Estimated by a model fitted to DFT

{"compound": "tetragonal CuAu(001) on top of orthorhombic SrH2(100)", "method": "ML-estimated r2SCAN+rVV10", "remark": "this method failed a lab check: work of separation", "work of separation per unit area [J/m^2]": 1.68}
{"compound": "P-3m1 Zr5Te6(10-10) on R-3m RbTmS2(0001)", "method": "ML-estimated r2SCAN+rVV10", "remark": "this method failed a lab check: work of separation", "work of separation per unit area [J/m^2]": 0.34}